Machine-learning estimates, not calculations

| compound | space group | system | functional | remark | result |
|---|---|---|---|---|---|
| h-BN | #194 | Al at the B position complexed with a Cu interstitial (Al_{B}–Cu_{i}) | ML-estimated DFT-HSE06 | - | E_bind (positive = bound) for Al_{B}^{×} + Cu_{i}′ → (Al_{B}–Cu_{i})′ 2.15 eV |
| wurtzite GaN | P63mc | C on Ga's site next to Y on Ga's site | surrogate DFT-HSE06 | - | E_bind (positive = bound) for C_{Ga}^{••} + Y_{Ga}^{×} → (C_{Ga}–Y_{Ga})^{••} 0.79 eV |
| 3C-SiC | - | Cr interstitial complexed with a Na interstitial (Cr_{i}–Na_{i}) | ML-estimated DFT-HSE06 | shallow levels aren't counted | (+2/+3) triple donor level above the valence band 0.5 eV |
| ZnO | - | Te at the O position complexed with a native Zn interstitial (Te_{O}–Zn_{i}) | ML-DFT-HSE06 | - | E_bind (positive = bound) for neutral pair from neutral constituents 0.39 eV |
| monoclinic ZrO2 | - | diffusion of interstitial As, triply positive | ML-DFT-HSE06 | - | migration barrier 3.01 eV |
| InGaZnO4 | #10 | N at the O position complexed with a K interstitial (N_{O}–K_{i}), long-range-ordered alloy | estimated DFT-HSE06 | shallow levels aren't counted | (+1/+5) transition level above the valence band 0.69 eV |
| beta-Ga2O3 | #12 | Ge at the Ga position complexed with a Mn interstitial (Ge_{Ga}–Mn_{i}) | ML-estimated DFT-HSE06 | - | E_bind (positive = bound) for n-type limit, E_F = E_c 0 eV |
| corundum (Al2O3) | - | F at the O position complexed with Sr at the Al position (F_{O}–Sr_{Al}) | ML-predicted DFT-HSE06 | shallow levels aren't counted | (-2/0) transition level above the valence band 7.6 eV |
| AlN | - | B at the Al position complexed with Sn at the Al position (B_{Al}–Sn_{Al}) | surrogate DFT-HSE06 | - | E_bind (positive = bound) for neutral pair from neutral constituents 0.48 eV |
| Si | - | substitutional O complexed with substitutional Pd (O_{Si}–Pd_{Si}) | ML-DFT-HSE06 | shallow levels aren't counted | (0/+1) donor level above the valence band 0.44 eV |
| ZnSe | - | Sn at the Zn position complexed with a Zn vacancy (Sn_{Zn}–V_{Zn}) | surrogate DFT-HSE06 | - | E_bind (positive = bound) for p-type limit, E_F = E_v 0.49 eV |
| monoclinic HfO2 | #14 | Fe at the Hf position complexed with Sr at the Hf position (Fe_{Hf}–Sr_{Hf}) | estimated DFT-HSE06 | - | E_bind (positive = bound) for E_F = E_v + E_g/2 -0.13 eV |
| cuprite Cu2O | - | diffusion of interstitial W, triply positive | ML-predicted DFT-r2SCAN | - | migration barrier 1.13 eV |
| rutile TiO2 | - | diffusion of interstitial H, singly negative | ML-DFT-r2SCAN | - | migration barrier 0.79 eV |
| beta-Si3N4 | - | Si vacancy complexed with a Cr interstitial (V_{Si}–Cr_{i}) | ML-predicted DFT-HSE06 | shallow levels aren't counted | (-3/-2) triple acceptor level above the valence band 3.82 eV |
| zinc-blende BAs | - | diffusion of interstitial O, doubly negative | estimated DFT-HSE06 | - | migration barrier 1.83 eV |